Machine-learning estimates, not calculations

| compound | method | remark | result |
|---|---|---|---|
| cubic MgPd(100)/rock-salt PaN(100) junction | ML-r²SCAN+rVV10 | - | work of separation per unit area 2.9 J/m² |
| cubic Pd3Sn(100)/orthorhombic SrZnO2(001) junction | ML-r²SCAN+rVV10 | this method failed a lab check: work of separation | work of separation per unit area 1.7 J/m² |
| WC-type MoP(10-11)/orthorhombic Cu2SnTe3(010) junction | ML-r²SCAN+rVV10 | - | work of separation per unit area 1.8 J/m² |
| α-NdB3O6(10-1)/tetragonal TmOI(001) junction | ML-r²SCAN+rVV10 | - | work of separation per unit area 0.3 J/m² |
| tetragonal NbAs(101)/orthorhombic PdSi(111) junction | ML-r²SCAN+rVV10 | - | work of separation per unit area 2.9 J/m² |
| hexagonal NdGa2(0001)/orthorhombic Cd2GeAs4(100) junction | ML-r²SCAN+rVV10 | this method failed a lab check: work of separation | work of separation per unit area 2.1 J/m² |
| Fm-3m Ir(111) on P63/mmc BaAgSb(10-10) | ML-r²SCAN+rVV10 | this method failed a lab check: work of separation | work of separation per unit area 1.7 J/m² |
| cubic GaP(111)B/cubic K2O(111) junction | ML-r²SCAN+rVV10 | - | work of separation per unit area 1.5 J/m² |
| PbFCl-type LaSF(101)/rock-salt LiF(100) junction | ML-r²SCAN+rVV10 | - | work of separation per unit area 0.3 J/m² |
| bcc Na(110)/α-Al(110) junction | ML-r²SCAN+rVV10 | - | work of separation per unit area 0.9 J/m² |
| cubic ZnS(100)/cubic RbI(100) junction | ML-r²SCAN+rVV10 | - | work of separation per unit area 0.6 J/m² |
| Co(0001) on TaSi2(10−11) (C40 structure) | ML-r²SCAN+rVV10 | this method has passed no lab check, and failed one on pairs that react | interface separation energy 3.9 J/m² |
| rhombohedral RbYS2(10-11)/cubic Li2Te(111) junction | ML-r²SCAN+rVV10 | - | work of separation per unit area 0.4 J/m² |
| cubic Laves phase ZrW2(100)/tetragonal Zr3Si(100) junction | ML-r²SCAN+rVV10 | - | work of separation per unit area 4.7 J/m² |
| I41/amd Sn(101) on Pna21 ZnCl2(100) | ML-r²SCAN+rVV10 | this method failed a lab check: work of separation | work of separation per unit area 0.5 J/m² |
| cubic NdSe(100)/B27-TiB(001) junction | ML-r²SCAN+rVV10 | - | work of separation per unit area 2.2 J/m² |
| Pb(111)/K-terminated cubic perovskite-type KMgF3(001) | ML-r²SCAN+rVV10 | this method failed a lab check: a work of adhesion's change between two substrates | interface separation energy 0.2 J/m² |
| cubic RhSi(111)/cubic Si(111) junction | ML-r²SCAN+rVV10 | this method failed a lab check: work of separation | work of separation per unit area 3.7 J/m² |
| cubic ScAl3(100)/trigonal TiSe2(0001) junction | ML-r²SCAN+rVV10 | - | work of separation per unit area 1.2 J/m² |
| monoclinic NbSb2(20-1)/hexagonal Li3P(0001) junction | ML-r²SCAN+rVV10 | this method failed a lab check: work of separation | work of separation per unit area 0.6 J/m² |
| orthorhombic Cu2SnTe3(010)/tetragonal Mo2B(101) junction | ML-r²SCAN+rVV10 | - | work of separation per unit area 2.3 J/m² |
| Pnma SrY2O4(001) on I4/mmm Sr4As2O(001) | ML-r²SCAN+rVV10 | - | work of separation per unit area 0.8 J/m² |
| orthorhombic Ba2ZnSb2(010)/cubic SrO(100) junction | ML-r²SCAN+rVV10 | - | work of separation per unit area 0.5 J/m² |
| tetragonal Cu2CdSiTe4(103)/stannite Cu2CdGeTe4(103) junction | ML-r²SCAN+rVV10 | - | work of separation per unit area 1.2 J/m² |
| C2/m Pt3Si(11-1) on Fm-3m PaN(100) | ML-r²SCAN+rVV10 | - | work of separation per unit area 3.5 J/m² |
| orthorhombic Co2Si(100)/orthorhombic Ba2ZnBi2(010) junction | ML-r²SCAN+rVV10 | this method failed a lab check: work of separation | work of separation per unit area 1.7 J/m² |
| trigonal Ti3O(0001)/cubic BN(100) junction | ML-r²SCAN+rVV10 | this method failed a lab check: work of separation | work of separation per unit area 5.7 J/m² |
| cubic MgAu(100)/NaCl-type NdS(100) junction | ML-r²SCAN+rVV10 | - | work of separation per unit area 1.3 J/m² |
| orthorhombic AlTaO4(010)/cubic NaF(100) junction | ML-r²SCAN+rVV10 | - | work of separation per unit area 1 J/m² |
| cubic LuRh2(110)/orthorhombic CsO(010) junction | ML-r²SCAN+rVV10 | this method failed a lab check: work of separation | work of separation per unit area 1.2 J/m² |
| trigonal Ta2C(10-10)/rhombohedral Al2O3(01-12) junction | ML-r²SCAN+rVV10 | this method failed a lab check: work of separation | work of separation per unit area 2.3 J/m² |
| Pnna GeAsSe(001) on P-31m CaSb2O6(10-12) | ML-r²SCAN+rVV10 | - | work of separation per unit area 0.4 J/m² |